| Crystal | Symmetry | System | Method | Remark | Result |
|---|---|---|---|---|---|
| Ag<sub>0.5</sub>K<sub>0.5</sub>TaO<sub>3</sub>/Ca<sub>0.5</sub>Sr<sub>0.5</sub>ZrO<sub>3</sub> heterojunction on NdGaO<sub>3</sub>(001) | - | - | an ML model of a dielectric-dependent hybrid + SOC | this method failed a lab check | band offset VBM(first layer) − VBM(second layer) 0.7 eV |
| Ce1 Sb3 Te6 | R-3m | missing Sb atom (V<sub>Sb</sub>) | ML-hybrid DFT (HSE06) | further charges may be stable | (0/-) thermodynamic transition level above the valence band edge 0.1 eV |
| a-Te<sub>78</sub>Se<sub>16</sub>Ge<sub>6</sub> | - | - | ML-r2SCAN+rVV10 | a learned potential made the glass | volumetric mass density 5.5 g/cm³ |
| ZrTiSe6 | Pm | - | ML-r2SCAN and r2SCAN+rVV10 | - | clamped-ion dielectric permittivity ε(∞) 11 |